Crystal; Functional; Remark; Ideal work of separation (W_sep) [J m-2]
Fm-3m BaO(100) on F-43m BP(110); ML-r²SCAN+rVV10; this method failed a lab check; 0.4
P-31m CaSb2O6(10-12) on P63mc ZnO(11-20); ML-r²SCAN+rVV10; this method failed a lab check; 1.3
δ-Ni₂Si (100) on cubic BaF₂ (111); ML-r²SCAN+rVV10; this method failed a lab check; 0.9
P-3m1 HfS2(0001) on P213 RuSi(110); ML-r²SCAN+rVV10; this method failed a lab check; 0.7
F-43m GaSb(110) on Pm-3m LaAlO3(100); ML-r²SCAN+rVV10; this method failed a lab check; 0.7
P6/mmm ThNi2(0001) on P4/nmm PrSF(001); ML-r²SCAN+rVV10; this method failed a lab check; 1.7
Ruddlesden-Popper Ca₃Ti₂O₇ (100) on cubic SrTe (100); ML-r²SCAN+rVV10; this method failed a lab check; 0.5
γ′-Cu₃Al (100) on C49 ZrSi₂ (021); ML-r²SCAN+rVV10; this method failed a lab check; 2.6
rock-salt KF (100) on orthorhombic TiO₂ (100); ML-r²SCAN+rVV10; this method failed a lab check; 0.4
cubic LaSn₃ (110) on cubic FeCo (110); ML-r²SCAN+rVV10; this method failed a lab check; 2.4
antifluorite Na₂O (111) on hexagonal Hf (0001); ML-r²SCAN+rVV10; this method failed a lab check; 0.5
R-3 La4Ti3O12(10-14) on P-3m1 SrMg2N2(10-11); ML-r²SCAN+rVV10; this method failed a lab check; 1.3